The following values are all machine-learning estimates of the named functional's results, rather than calculations or measurements. Some random noise has been added.

ML-predicted r2SCAN meta-GGA predicts the bulk-to-interface transfer energy (dopant energy at the best interface site minus that in the semiconductor) for an extra vanadium atom between lattice sites at the boundary between Ge(111) and a film of Mo3Si (remark: an idealized interface) to be about -3.4 eV.
For a single Sb atom replacing Si at the ZrO1.71N0.19/SiGe3(001) interface (remark: an idealized interface; a learned potential made the glass), the ML-predicted r2SCAN meta-GGA interfacial dopant segregation energy is -0.5 eV.
As for the CaGe (CrB type)/Si(100) heterointerface hosting Bi on a host lattice site (remark: an idealized interface), the dopant segregation energy (best interface site relative to the semiconductor interior, negative if the interface is preferred) with ML-predicted r2SCAN meta-GGA comes out at -2.1 eV.
For an extra N atom between lattice sites located at the Ge(111)/PtGe2 boundary (remark: an idealized interface), the ML-predicted r2SCAN meta-GGA segregation energy per atom (most stable interface position minus a position inside the semiconductor) is about -2.3 eV.
